Compound, Space group, Theory, Remark, Result
BaVRuO6, P-31c, ML-r2SCAN+U, -, shear modulus 38.0 GPa
1L h-BN/VN(100) interface, -, ML-r2SCAN+rVV10 with HSE06 band edges, this method failed a lab check, electron barrier 2.41 eV